Surrogate-model predictions

{"formula": "hexagonal lanthana", "case": "La-site W complexed with O-site N", "xc": "surrogate HSE06", "binding energy ((N_O-W_La) (q = +5) formed from N_O (q = +2) + W_La (q = +3), energy cost of separating the pair) [eV]": 0.19}
{"formula": "wurtzite AlN", "sg": "P63mc", "case": "As on N's site next to C on N's site", "xc": "surrogate HSE06", "binding energy ((As_N-C_N) (q = 0) formed from As_N (q = 0) + C_N (q = 0), energy cost of separating the pair) [eV]": 0.74}
{"formula": "2H-tungsten diselenide", "case": "Se-site Te complexed with W-site P", "xc": "surrogate HSE06", "binding energy ((P_W-Te_Se) (q = 0) formed from P_W (q = 0) + Te_Se (q = 0), energy cost of separating the pair) [eV]": 0.1}
{"formula": "4H-silicon carbide", "case": "Si-site Sc complexed with C-site Ag", "xc": "ML-HSE06", "binding energy ((Ag_C-Sc_Si) (q = 0) formed from Ag_C (q = +1) + Sc_Si (q = -1), energy cost of separating the pair) [eV]": 1.42}
{"formula": "monoclinic hafnia", "case": "N in an interstitial position complexed with Hf-site Ba", "xc": "ML-predicted HSE06", "binding energy ((Ba_Hf-N_i) (q = -3) formed from Ba_Hf (q = -2) + N_i (q = -1), energy cost of separating the pair) [eV]": 0.1}
{"formula": "diamond (carbon)", "case": "Te at a substitutional site complexed with I at a substitutional site", "xc": "ML-HSE06", "binding energy (Fermi level at the valence band maximum, energy cost of separating the pair) [eV]": -4.9}
{"formula": "HfZrO4", "sg": "Pc", "case": "Ga on Zr's site next to In on Hf's site, an ordered alloy", "xc": "ML-estimated HSE06", "binding energy ((Ga_Zr-In_Hf) (q = 0) formed from Ga_Zr (q = 0) + In_Hf (q = 0), energy cost of separating the pair) [eV]": 0.82}
{"formula": "bixbyite In2O3", "sg": "Ia-3", "case": "Ge on In's site next to interstitial N", "xc": "ML-estimated HSE06", "binding energy ((Ge_In-N_i) (q = +1) formed from Ge_In (q = +1) + N_i (q = 0), energy cost of separating the pair) [eV]": 0.51}
{"formula": "m-zirconium dioxide", "case": "Zr-site Sb complexed with Zr-site Nb", "xc": "estimated HSE06", "binding energy (Fermi level at the host's own trapped hole's level, energy cost of separating the pair) [eV]": -0.05}
{"formula": "2H-WS2", "sg": "P63/mmc", "case": "Ga on W's site next to Ti on W's site", "xc": "ML-predicted HSE06", "binding energy ((Ga_W-Ti_W) (q = 0) formed from Ga_W (q = 0) + Ti_W (q = 0), energy cost of separating the pair) [eV]": 0.2}
{"formula": "Si2N2O (disilicon dinitride oxide)", "sg": "Cmc2_1", "case": "Si-site Ti complexed with O-site Te", "xc": "estimated HSE06", "binding energy (neutral pair from neutral constituents, energy cost of separating the pair) [eV]": 0.79}
{"formula": "Si (silicon)", "case": "N in an interstitial position complexed with Co in an interstitial position", "xc": "ML-estimated HSE06", "binding energy ((Co_i-N_i) (q = +1) formed from Co_i (q = +1) + N_i (q = 0), energy cost of separating the pair) [eV]": 0.89}
{"formula": "ZnO (zinc oxide)", "case": "Ni in an interstitial position complexed with Zn-site In", "xc": "estimated HSE06", "binding energy ((In_Zn-Ni_i) (q = +3) formed from In_Zn (q = +1) + Ni_i (q = +2), energy cost of separating the pair) [eV]": -1.22}
{"formula": "alpha-quartz SiO2", "sg": "P3221", "case": "vacancy of Si next to interstitial Be", "xc": "ML-predicted HSE06", "binding energy ((V_Si-Be_i) (q = +1) formed from V_Si (q = -1) + Be_i (q = +2), energy cost of separating the pair) [eV]": 4.95}
{"formula": "rhombohedral LaAlO3", "sg": "R-3c", "case": "Ge on La's site next to Si on La's site", "xc": "ML-estimated HSE06", "binding energy ((Ge_La-Si_La) (q = -2) formed from Ge_La (q = -1) + Si_La (q = -1), energy cost of separating the pair) [eV]": 0.91}
{"formula": "molybdenite (molybdenum disulphide)", "sg": "P6_3/mmc", "case": "missing S atom complexed with Mo-site Y", "xc": "surrogate HSE06", "binding energy (Fermi level at the conduction band minimum, energy cost of separating the pair) [eV]": -0.02}
{"formula": "zinc-blende GaAs", "sg": "F-43m", "case": "O on As's site next to interstitial Be", "xc": "ML-HSE06", "binding energy ((O_As-Be_i) (q = +1) formed from O_As (q = -1) + Be_i (q = +2), energy cost of separating the pair) [eV]": 1.91}
{"formula": "zinc-blende InP", "sg": "F-43m", "case": "Ga on P's site next to N on P's site", "xc": "surrogate HSE06", "binding energy (neutral pair from neutral constituents, energy cost of separating the pair) [eV]": 0.38}
{"formula": "rutile (titanium dioxide)", "case": "missing O atom complexed with O-site Te", "xc": "ML-HSE06", "binding energy (Fermi level in the middle of the gap, energy cost of separating the pair) [eV]": 0.71}
{"formula": "β-gallium(III) oxide", "case": "C in an interstitial position complexed with O-site As", "xc": "surrogate HSE06", "binding energy (Fermi level at the conduction band minimum, energy cost of separating the pair) [eV]": 0.54}
{"formula": "Ge (germanium)", "case": "Si at a substitutional site complexed with Nb at a substitutional site", "xc": "ML-estimated HSE06", "binding energy (neutral pair from neutral constituents, energy cost of separating the pair) [eV]": -0.01}
{"formula": "InGaZnO4 (IGZO)", "sg": "P2/m", "case": "H in an interstitial position complexed with Be in an interstitial position, ordered alloy", "xc": "ML-predicted HSE06", "binding energy (Fermi level at the conduction band minimum, energy cost of separating the pair) [eV]": -0.35}
{"formula": "cubic zinc sulphide", "case": "vanadium in an interstitial position complexed with S-site Cl", "xc": "ML-HSE06", "binding energy (neutral pair from neutral constituents, energy cost of separating the pair) [eV]": 1.03}
{"formula": "beta-Si3N4", "sg": "P63/m", "case": "B on Si's site next to interstitial Cr", "xc": "estimated HSE06", "binding energy (neutral pair from neutral constituents, energy cost of separating the pair) [eV]": 4.17}